# Estimates from a network trained on simulations

## VAg2RbS4 (space group Ama2)
ML-r2SCAN+rVV10 results
hole mass: 1.1 m_0

## MgFe3Cr2NbP6O24 (space group P1)
ML-r2SCAN+U results
hole mass: 27 m_0